Properties predicted by machine learning for materials that may not exist

When Ca3 Pt1 Sb3 in C2/m, #12 is calculated with ML-r²SCAN, the ρ0 × λ is 38 ×10⁻¹⁶ Ω m². We ran ML-r²SCAN on Nb2Si3As in Cmcm and found that its ρ0 × λ is 25 ×10⁻¹⁶ Ω m². We ran ML-r²SCAN on SrPd3Al2 in P6/mmm and found that its ρ0 × λ is 19 ×10⁻¹⁶ Ω m². We ran ML-r²SCAN on N4 Ta4 Zr1 in Cm, #8 and found that its ρ0 × λ is 19 ×10⁻¹⁶ Ω m². We ran ML-r²SCAN on Cr1 Ga1 Sn1 Y1 in Pmmm, #47 and found that its ρ0 × λ is 23 ×10⁻¹⁶ Ω m². We ran ML-r2SCAN+rVV10 on As9 Ge1 Hf2 in Imm2, #44 and found that its ρ0 × λ is 35 ×10⁻¹⁶ Ω m². When Lu6 Mg8 N14 Ta3 Ti3 in C2/m, #12 is calculated with ML-r²SCAN, the ρ0 × λ is 35 ×10⁻¹⁶ Ω m². We ran ML-r²SCAN on Pd4 Sb3 Sr2 Ti1 in P-4m2, #115 and found that its ρ0 × λ is 26 ×10⁻¹⁶ Ω m².